Within ML-r²SCAN, the (10-2) surface of MgCrS2 in C2/c (from the bulk band edges) is found to have a valence band maximum below the vacuum level of 4.25 eV.
the rhombohedral YAl₃O₆ (011̄2) surface in R3̄ (from the bulk band edges) was studied in ML-r²SCAN, where its valence band maximum below the vacuum level equals 6.13 eV.
the monoclinic SnSr₂GeSe₄ (111) surface in P2/m (from the bulk band edges) was studied in ML-HSE, where its valence band maximum below the vacuum level equals 4.23 eV.
the monoclinic Fe₃Li₂K₂Se₇S (100) surface in Cm (from the bulk band edges) was studied in ML-HSE, where its valence band maximum below the vacuum level equals 5.16 eV.
the triclinic CaBiP₃W₂O₁₄ (001) surface in P1̄ (from the bulk band edges) was studied in ML-HSE, where its valence band maximum below the vacuum level equals 5.26 eV.
the tetragonal TaCu₂AgS₄ (101) surface in P4̄2m (from the bulk band edges) was studied in ML-r²SCAN, where its valence band maximum below the vacuum level equals 5.46 eV.
the tetragonal NbGaSr₂O₆ (101) surface in I4/m (from the bulk band edges) was studied in ML-r²SCAN, where its valence band maximum below the vacuum level equals 5.13 eV.
the monoclinic Gd₂Ca₂O₂S₃ (201̄) surface in C2/m (from the bulk band edges) was studied in ML-r²SCAN, where its valence band maximum below the vacuum level equals 5.44 eV.
The (001) surface of La2SrO4 in Pnma (from the bulk band edges) was studied in ML-r²SCAN, where its valence band maximum below the vacuum level equals 5.16 eV.
The (021) surface of SmCoO3 in Pnma (from the bulk band edges) was studied in ML-r²SCAN+U (remark: 4f levels left out), where its valence band maximum below the vacuum level equals 6.32 eV.
the tetragonal InZn₆AgTe₈ (110) surface in P4̄2m (from the bulk band edges) was studied in ML-r²SCAN+rVV10, where its valence band maximum below the vacuum level equals 5.19 eV.
Within ML-r²SCAN, the (011) surface of Y4Al2O9 in P21/c (from the bulk band edges) is found to have a valence band maximum below the vacuum level of 6.34 eV.
Within ML-r²SCAN, the tetragonal ZnUCa₂N₄ (110) surface in I4/mmm (from the bulk band edges) is found to have a valence band maximum below the vacuum level of 3.55 eV.
The (112) surface of Cs3InGa8 in I-4m2 (from the bulk band edges) was studied in ML-r²SCAN, where its valence band maximum below the vacuum level equals 2.96 eV.
the rhombohedral IrY₆O₁₂ (101̄1) surface in R3̄ (from the bulk band edges) was studied in ML-HSE, where its valence band maximum below the vacuum level equals 6.90 eV.
the orthorhombic Cu₂CaO₃ (151) surface in Cmmm (from the bulk band edges) was studied in ML-r²SCAN, where its valence band maximum below the vacuum level equals 4.74 eV.
The (10-10) surface of SrNb4O11 in P6322 (from the bulk band edges) was studied in ML-HSE, where its valence band maximum below the vacuum level equals 8.00 eV.
the monoclinic SrCaVO₉P₂ (102̄) surface in P2₁/c (from the bulk band edges) was studied in ML-HSE, where its valence band maximum below the vacuum level equals 6.97 eV.
Within ML-HSE, the (011) surface of V2PO3F10 in P21 (from the bulk band edges) is found to have a valence band maximum below the vacuum level of 10.36 eV.
Within ML-r²SCAN, the rhombohedral RhNaF₆ (011̄2) surface in R3̄ (from the bulk band edges) is found to have a valence band maximum below the vacuum level of 8.28 eV.
The (110) surface of Ba3Al2Sb4 in C2/c (from the bulk band edges) was studied in ML-HSE, where its valence band maximum below the vacuum level equals 3.50 eV.
the tetragonal GaZn₂AgSe₄ (101) surface in I4̄2m (from the bulk band edges) was studied in ML-HSE, where its valence band maximum below the vacuum level equals 6.08 eV.
Within ML-r²SCAN, the tetragonal NdNaS₂ (100) surface in I4₁/amd (from the bulk band edges) (remark: 4f levels left out) is found to have a valence band maximum below the vacuum level of 5.28 eV.
the triclinic BeLiBO₃ (031̄) surface in P1̄ (from the bulk band edges) was studied in ML-r²SCAN, where its valence band maximum below the vacuum level equals 7.15 eV.